crystal & symmetry & method & spin-splitting coefficient α$_{VB}$ [eV Å] \\
\hline
monoclinic SrBe$_{2}$O$_{2}$Cl$_{2}$ & C2/m, monoclinic & ML-r²SCAN+SOC & 0.0000 \\
NaAgS & Cmcm & ML-r²SCAN+SOC & 0.0000 \\
tetragonal Fr$_{2}$BaF$_{4}$ & I4/mmm, tetragonal & ML-r²SCAN+SOC & 0.0000 \\
cubic Be$_{2}$Si$_{3}$C$_{4}$ & F-43m, cubic & ML-r²SCAN+SOC & 0.0000 \\